Properties predicted by machine learning for real and hypothetical materials.

Q: What does ML-r2SCAN give for Ni$_3$UO$_6$ [R$\bar{3}$, No. 148]?
A: The hole effective mass is 4.3 m_e.

Q: What does ML-r2SCAN+rVV10 give for C$_{30}$H$_{28}$O$_4$S$_4$ [P$\bar{1}$, No. 2]?
A: The hole effective mass is 6.9 m_e.

Task: estimate the ML-r2SCAN result for TlHBr$_2$ [P4$_2$/mcm, No. 132].
Answer: hole effective mass 0.67 m_e

Q: What does ML-r2SCAN give for Rb$_2$Ga$_2$P$_2$S$_9$ [Pmn2$_1$, No. 31]?
A: The hole effective mass is 3.11 m_e.

Task: estimate the ML-r2SCAN+rVV10 result for CeNBr [P4/nmm, No. 129].
Answer: hole effective mass 1.51 m_e

Q: What does ML-r2SCAN+rVV10 give for KCa$_2$NdYS$_2$Cl$_7$ [C2/m, No. 12]?
A: The hole effective mass is 3.9 m_e.

Task: estimate the ML-r2SCAN+rVV10 result for C$_{12}$H$_8$FeN$_4$S$_2$ [C2/c, No. 15].
Answer: hole effective mass 7.7 m_e

Task: estimate the ML-r2SCAN result for KC$_2$HO$_2$N$_{10}$·H$_2$O [P2$_1$/c, No. 14].
Answer: hole effective mass 16.2 m_e

Task: estimate the ML-r2SCAN result for NaSrAlH$_6$ [P1, No. 1].
Answer: hole effective mass 1.25 m_e

Task: estimate the ML-r2SCAN result for YPaO$_4$ [Cmc2$_1$, No. 36].
Answer: hole effective mass 1.99 m_e

Q: What does ML-HSE06 with spin-orbit coupling where it matters, averaged at 300 K, over all directions give for AuZrS2 [P2]?
A: The avg. m$_h$* at the HSE06 level is 0.53 m_e.

Q: What does ML-r2SCAN give for NaMoCrO$_5$ [P2$_1$/c, No. 14]?
A: The hole effective mass is 9.7 m_e.

Q: What does ML-r2SCAN+U give for BaUTaO$_6$ [P$\bar{3}$1c, No. 163]?
A: The hole effective mass is 32.2 m_e.

Q: What does ML-r2SCAN+rVV10 give for C$_{10}$H$_{11}$NO$_8$Zn [P2$_1$, No. 4]?
A: The hole effective mass is 6.7 m_e.

Q: What does ML-r2SCAN give for CsNaCd$_2$F$_6$ [P2, No. 3]?
A: The hole effective mass is 2.27 m_e.

Q: What does ML-r2SCAN+rVV10 give for Rb3NpSe4 [P2/c]?
A: The hole effective mass is 5.8 m_e.

Q: What does ML-r2SCAN+rVV10 give for Rb$_2$Ga$_4$Ge$_3$Se$_{12}$ [I$\bar{4}$, No. 82]?
A: The hole effective mass is 3.3 m_e.

Q: What does ML-r2SCAN give for Sm$_3$BeAlO$_7$ [P6$_3$, No. 173]?
A: The hole effective mass is 2.49 m_e.

Q: What does ML-r2SCAN+rVV10 give for NbS$_4$ [C2/c, No. 15]?
A: The hole effective mass is 1.44 m_e.

Task: estimate the ML-r2SCAN+rVV10 result for CH$_4$N$_5$Br [Cc, No. 9].
Answer: hole effective mass 8.2 m_e

Task: estimate the ML-r2SCAN result for mercury chromium selenide [P6$_3$mc, No. 186].
Answer: hole effective mass 1.38 m_e

Task: estimate the ML-r2SCAN result for gallium tantalate [Cmcm, No. 63].
Answer: hole effective mass 2.05 m_e

Q: What does ML-r2SCAN+rVV10 give for Rb4BaV2S8 [Ibam]?
A: The hole effective mass is 1.96 m_e.

Q: What does ML-r2SCAN give for CaAl$_2$ThO$_6$ [R32, No. 155]?
A: The hole effective mass is 1.84 m_e.